Surrogate-model predictions

Crystal, Functional, Work of separation W_sep [J m-2]
F-43m TiPtSn(110) on Pna21 LiB3O5(100), estimated r2SCAN+rVV10, 1
RbHoS2 (0001)/KAuO2 (011), estimated r2SCAN+rVV10, 0.3
SrCaGe (001)/Ag2BaGeS4 (110), estimated r2SCAN+rVV10, 1.5
TaB (010)/Pd (110), estimated r2SCAN+rVV10, 5.5